# ML estimates for known or invented materials (not calculations)

LaAu2Ge4Si in P4/nmm / ML-r2SCAN / interband ε2 at 5 eV 7.2
Sc2CaS3 in P-3m1 / ML-r2SCAN / interband ε2 at 5 eV 5.1